Estimated by a model fitted to DFT

o-HfO2 (space group Pca21), N(i)-Na(Hf) associate by ML-estimated HSE06 hybrid DFT -> binding energy (positive if they attract) (Na_Hf(-1) + N_i(+3) → Na_Hf–N_i(+2)) 2.69 eV
SiC (space group P63mc), Bi migration by the vacancy mechanism, 4H, on Si's site, paired with a vacancy of Si, charge -1 by ML-estimated HSE06 hybrid DFT -> migration barrier 4.45 eV
wurtzite GaN (space group P63mc), Te on N's site next to Te on N's site by ML-estimated HSE06 hybrid DFT (remark: shallow levels aren't counted) -> transition level above valence band (+3/+2) 0.05 eV
θ-Al2O3 (space group C2/m), As(i) migration, q = +5 by ML-predicted HSE06 hybrid DFT -> migration barrier 2.18 eV
diamond-cubic Ge (space group Fd-3m), Li(i)-P(Ge) associate by estimated HSE06 hybrid DFT -> binding energy (positive if they attract) (P_Ge(+1) + Li_i(+1) → P_Ge–Li_i(+2)) -0.38 eV
α-quartz SiO2 (space group P3221), Si(i)-Sc(Si) associate by surrogate HSE06 hybrid DFT -> binding energy (positive if they attract) (Sc_Si(-1) + Si_i(0) → Sc_Si–Si_i(-1)) 1.01 eV
c-Si, defect pair of vanadium at an interstitial site and Cl at an interstitial site by estimated HSE06 hybrid DFT -> binding energy (positive if they attract) (Cl_i(+1) + vanadium_i(+1) → Cl_i–vanadium_i(+2)) 0.53 eV
bixbyite In2O3 (space group Ia-3), Vac(O)-Hf(In) associate by ML-predicted HSE06 hybrid DFT (remark: shallow levels aren't counted) -> transition level above valence band (+3/+1) 2.38 eV
monoclinic ZrO2, Mn(i)-Ba(Zr) associate by ML-HSE06 hybrid DFT -> binding energy (positive if they attract) (Ba_Zr(-1) + Mn_i(+3) → Ba_Zr–Mn_i(+2)) 1.95 eV
beta-Si3N4 (space group P63/m), La on Si's site next to O on N's site by ML-predicted HSE06 hybrid DFT (remark: shallow levels aren't counted) -> transition level above valence band (-2/-4) 5.66 eV